A fitted model's guesses for possibly hypothetical materials:

We ran ML-r²SCAN+rVV10 on orthorhombic Br2 Fr1 I2 Xe1 (Pnnn) and found that its estimated least direct gap is 1.64 eV.
We ran ML-revTPSS on orthorhombic In7 La2 Ni2 Rh3 Sr2 (Pmc21) and found that its density is 7.96 g/cm³.
When rhombohedral intermetallic Ba2ThRu6 (R-3m) is calculated with ML-r2SCAN meta-GGA, the states at Fermi level is 0.92 per eV per atom.
When monoclinic H5 Li1 O8 P2 (P21/c) is calculated with ML-r2SCAN meta-GGA, the hydrostatic bulk modulus is 22 GPa.
We ran ML-r2SCAN meta-GGA on orthorhombic Ge1 La1 Si1 (Pmma) and found that its transverse sound speed is 2.01 km/s.
When monoclinic As1 Co1 Na2 O6 (Cc) is calculated with ML-r²SCAN+U shifted to the HSE06 gap, the estimated onset above band gap is 0.064 eV.
When ZrIr3 (I4/mmm) is calculated with ML-r2SCAN meta-GGA, the interband ε2 (2 eV) is 25.0.
We ran ML-r²SCAN+rVV10 shifted to the HSE06 gap on monoclinic Cs3 H1 Se3 Te1 (P21) and found that its refractive index at 589 nm (along c) is 2.20.